Machine-learning estimates, not calculations

When cubic FeCo(110)/cubic TlBr(110) is calculated with ML-predicted r2SCAN+rVV10 (remark: this method failed a lab check: work of separation), the work per unit area to separate the interface into two free surfaces is 1.07 J/m². We ran ML-predicted r2SCAN+rVV10 on rhombohedral Ni3S2(10-11)/cubic LaRh2(111) and found that its work per unit area to separate the interface into two free surfaces is 2.33 J/m². We ran ML-predicted r2SCAN+rVV10 on the Hf(0001)/LaB6(111) interface (remark: this method has passed no lab check, and failed one on pairs that react) and found that its reversible work per unit area to separate the interface into two free surfaces is 3.06 J/m². When hexagonal AlN(10-10)/tetragonal LaCuOS(101) is calculated with ML-predicted r2SCAN+rVV10, the work per unit area to separate the interface into two free surfaces is 1.34 J/m². When Cmcm TlI(001) on C2/m As2Te3(001) is calculated with ML-predicted r2SCAN+rVV10, the work per unit area to separate the interface into two free surfaces is 0.28 J/m². When cubic HoTe(100)/B1 NaH(100) is calculated with ML-predicted r2SCAN+rVV10 (remark: this method failed a lab check: work of separation), the work per unit area to separate the interface into two free surfaces is 0.35 J/m². When P-3m1 Ta2C(01-11) on Fm-3m Au(100) is calculated with ML-predicted r2SCAN+rVV10, the work per unit area to separate the interface into two free surfaces is 3.3 J/m². When tetragonal CuBSe2(101)/monoclinic HfSe3(001) is calculated with ML-predicted r2SCAN+rVV10, the work per unit area to separate the interface into two free surfaces is 0.42 J/m². We ran ML-predicted r2SCAN+rVV10 on Cu3Au(111) on Ga2O3(0001) (corundum structure) (remark: this method failed a lab check: a work of adhesion's change between two substrates) and found that its reversible work per unit area to separate the interface into two free surfaces is 1.44 J/m². When rhombohedral Ba3Nb2O8(01-12)/cubic CoCr2O4(110) is calculated with ML-predicted r2SCAN+rVV10, the work per unit area to separate the interface into two free surfaces is 1.67 J/m². We ran ML-predicted r2SCAN+rVV10 on orthorhombic LaRh(111)/bct In(001) and found that its work per unit area to separate the interface into two free surfaces is 1.89 J/m². We ran ML-predicted r2SCAN+rVV10 on rhombohedral B6P(10-11)/half-Heusler TmNiSb(100) and found that its work per unit area to separate the interface into two free surfaces is 2.64 J/m². When tetragonal MgF2(110)/defect chalcopyrite ZnIn2Te4(100) is calculated with ML-predicted r2SCAN+rVV10, the work per unit area to separate the interface into two free surfaces is 0.17 J/m². We ran ML-predicted r2SCAN+rVV10 on L12 NbRh3(110)/tetragonal MoSi2(110) and found that its work per unit area to separate the interface into two free surfaces is 4.8 J/m². When cubic FeRh(110)/monoclinic BiVO4(11-1) is calculated with ML-predicted r2SCAN+rVV10 (remark: this method failed a lab check: work of separation), the work per unit area to separate the interface into two free surfaces is 1.56 J/m². We ran ML-predicted r2SCAN+rVV10 on cubic TiRu(111)/trigonal Sc2C(0001) and found that its work per unit area to separate the interface into two free surfaces is 3.48 J/m².